Within ML-r2SCAN+U+rVV10, AlF7Hf in C2/c is found to have a V/N of 12 Å^3/atom.